## Nb4Al3Pd3C2S7 [Cm]
ML-DFT (r2SCAN) results
cohesive energy of the solid: 5.42 eV/atom

## Y2AgGa3 [Cm]
ML-DFT (r2SCAN) results
cohesive energy of the solid: 3.90 eV/atom

## lanthanum indium sulfide La₁₀In₃S₃ [P-62m]
ML-DFT (r2SCAN) results
cohesive energy of the solid: 4.56 eV/atom

## lanthanum holmium iridium selenide La₃Ho₈Ir₂Se₃ [R-3m]
ML-r²SCAN+rVV10 results
cohesive energy of the solid: 5.64 eV/atom

## C4H10N2 [P21/c]
ML-r²SCAN+rVV10 results
cohesive energy of the solid: 4.10 eV/atom

## Co3Ge [Cmmm]
ML-DFT (r2SCAN) results
cohesive energy of the solid: 4.52 eV/atom

## Al-Ni-Pd-Rh compound Al₆Ni₉Pd₂Rh [P-3m1]
ML-DFT (r2SCAN) results
cohesive energy of the solid: 4.76 eV/atom

## V₃TaSc₄Ge₄O₂₄ [P4₂nm]
ML-DFT (r2SCAN) results
cohesive energy of the solid: 6.06 eV/atom

## Re2Cu3Os2Ir5 [Amm2]
ML-DFT (r2SCAN) results
cohesive energy of the solid: 6.61 eV/atom

## HfTi3Zn8 [P3m1]
ML-DFT (r2SCAN) results
cohesive energy of the solid: 2.98 eV/atom

## MgCr2Se4 [P2/m]
ML-DFT (r2SCAN) results
cohesive energy of the solid: 3.70 eV/atom

## AlSi₃N₅ [P2₁]
ML-DFT (r2SCAN) results
cohesive energy of the solid: 5.91 eV/atom

## Ti3Al5Cr2Mo5Au5 [P1]
ML-DFT (r2SCAN) results
cohesive energy of the solid: 4.52 eV/atom

## TiScSbO₆ [Cmmm]
ML-DFT (r2SCAN) results
cohesive energy of the solid: 5.97 eV/atom

## La-Mg-Ni compound LaMg₃Ni₂ [Cmmm]
ML-DFT (r2SCAN) results
cohesive energy of the solid: 3.19 eV/atom

## CoRhGa2 [Fm-3m]
ML-DFT (r2SCAN) results
cohesive energy of the solid: 4.41 eV/atom